Estimates, from a fitted model

Columns: ML-estimated high-frequency dielectric constant; ML-estimated thermal conductivity [W/m·K]; ML-estimated fusion temperature [K]; ML-estimated Debye characteristic temperature [K]; ML-estimated enthalpy of formation from the elements [eV/atom]
CeN₄O₁₂ | 2.76 2.09 470 250 -0.82
Mg₆Si₅C₂ | 11.6 12.9 1300 520 -0.07
K₀.₃Cs₀.₇Br (Fm3̄m, #225) | 2.52 0.92 900 130 -2.08
ordered Cs₀.₂₅Na₀.₇₅Br | 2.56 1.08 930 180 -1.91
Ba2BN2Br | 3.52 2.21 1300 180 -1.59
RhNO₃ | 5.8 8.3 790 340 -0.43
Gd₂YNbTe₃O₁₆ | 4.04 2.12 1600 400 -2.42
Ba₄Ti₃Se₁₀ | 8.9 0.356 1400 210 -1.74
Er₄FeS₇ | 6.5 1.41 1700 280 -2.00
MnBr | 4.59 2.43 1000 180 -0.84
Ni₂SnPF₁₁ | 2.20 1.25 730 300 -2.44
Al2V2O7 | 4.02 3.45 1800 590 -2.89
TlGaO₂ | 4.57 2.64 1200 240 -1.57
Mo₆I₁₁ | 6.3 1.44 880 120 -0.38
MgNb3H17 | 5.00 8.3 570 430 -0.02
PbZr₀.₃₇Ti₀.₆₃O₃ | 5.8 1.69 1400 300 -2.59